Estimated by a model fitted to DFT

{"formula": "rhombohedral HgIn (10-14) on top of bcc niobium (110)", "xc": "ML-estimated r2SCAN+rVV10", "W_sep [J/m2]": 2.44}